Machine-learning estimates for real and hypothetical materials (not calculations)

ML-r2SCAN meta-GGA run on cubic PdCuAuAl (space group F-43m), (111) surface finished: surface energy = 1.40 J/m2
ML-HSE06 hybrid DFT run on triclinic KCuZnTiSe3S (space group P1), vacant copper site (VCu) (remark: further charges may be stable) finished: (0/-1) CTL above the VBM = 0.24 eV
ML-r2SCAN+rVV10 run on amorphous HfO2–GeO2 (88 mol% HfO2, 12 mol% GeO2) (remark: a learned potential made the glass) finished: elastic modulus (E) = 141 GPa
ML-r2SCAN and r2SCAN+rVV10 run on rhombohedral GeBi2S4 (space group R3m) finished: ε_s = 60.3
ML-r2SCAN meta-GGA run on monoclinic CaCrGa11 (space group C2/m) finished: enthalpy of formation = -0.08 eV atom⁻¹
ML-r2SCAN+D3 run on amorphous As16Se56Sb28 (remark: a learned potential made the glass) finished: estimated bandgap without tail states = 1.40 eV
ML-r2SCAN+U run on PbNi(SeO3)2 (space group Cmc21) (remark: without LO-TO splitting) finished: highest phonon wavenumber at q = 0 (without LO–TO splitting) = 824 1/cm
ML-r2SCAN+rVV10 run on R-3m Ba3Nb2O8(01-15) on R-3m B6P(01-12) (remark: this method failed a lab check) finished: work per unit area to separate the interface into two free surfaces = 2.01 J/m2